Surrogate-model predictions:

ML-r2SCAN meta-GGA run on Ge7 Re1 Rh12 Sc3 (space group P-62c, hexagonal) finished: plasma frequency = 2.34 eV